To the reader: each result here is what a machine-learned model estimates the named functional would give, not a calculation or measurement. Some random noise has been added.

Here the interstitial-to-cluster binding energy for an interstitial Cl atom attached to a vacancy whose nearest neighbours include three C in diamond cubic Si (remark: all defects neutral) is given by surrogate HSE06 as 4.56 eV.
Modelling Ca on Ge's site next to Ga on Si's site in zinc-blende SiGe (F-43m, an ordered alloy) with surrogate HSE06, one finds that the E_bind (isolated defects minus complex) for neutral pair from neutral constituents is 0.79 eV.
At the surrogate HSE06 level, the association energy (positive = bound) for neutral pair from neutral constituents for a Pd(i)-Na(Si) pair in zinc-blende SiGe (F-43m, #216, alloy in an ordered configuration) is about 2.4 eV.
At the surrogate HSE06 level, the stepwise interstitial binding energy for the complex formed when the Ru interstitial joins a vacancy decorated with four Se on adjacent substitutional sites in elemental silicon-I (remark: all defects neutral) is 0.6 eV.
We report the surrogate HSE06 binding energy (positive if they attract) (between neutral defects) for the N-Hf pair (N_{Si}–Hfᵢ) in zinc-blende SiGe (chemically ordered alloy) as about 2.4 eV.
For Be on Si's site next to La on Si's site in diamond cubic Si (Fd-3m), the pair binding energy (neutral pair from neutral constituents, > 0 is attractive) expected from surrogate HSE06 is 2.23 eV.
Surrogate HSE06 total neutral-cluster binding energy for the BeSb2V cluster in diamond cubic silicon: about 4.5 eV.
For the binding energy (positive if they attract) (between neutral defects) of the (B_Si–W_Si) defect complex in zincblende Si0.5Ge0.5 (ordered arrangement of the alloy atoms), surrogate HSE06 yields 0.0 eV.
